{"formula": "Be2TaN3", "sg": "#1", "xc": "ML-r2SCAN meta-GGA", "heat of formation [eV/atom]": -1.20}
{"formula": "TiTaFeCoAs2", "sg": "#25", "xc": "ML-r2SCAN meta-GGA", "heat of formation [eV/atom]": -0.61}